Predictions of a model fitted to DFT for materials that may not exist.

| Formula | Symmetry | Case | Theory | Defect's deepest level, from the nearer band edge [eV] |
|---|---|---|---|---|
| lanthanum copper oxysulfide (LaCuOS) | #129 | substitutional Ge impurity at the Cu site | ML-r²SCAN, against HSE06's band edges | 1.17 |